| formula | symmetry | functional | volume-normalized absorption cross section of a small nanosphere in water (400–700 nm) [μm²/μm³] |
|---|---|---|---|
| monoclinic Al₂Fe₃Sn₂ | C2/m, monoclinic | ML-r2SCAN | 12.2 |
| monoclinic Au₂Cu₃Ga₂ | C2/m, monoclinic | ML-r2SCAN | 16.5 |